Surrogate-model predictions for materials that may not exist

Q: What does ML-r2SCAN+rVV10 give for zirconium zinc silicon oxide glass (Zr0.43Zn0.3Si0.27O1.7) (remark: a learned potential made the glass)?
A: The gravimetric density is 4.59 g cm⁻³.